Formula	Space group	Case	Method	Volumetric heat capacity at constant volume [MJ/(m³ K)]
YAcGaN3	C2/c	at 300 K	ML-DFT-r2SCAN	2.22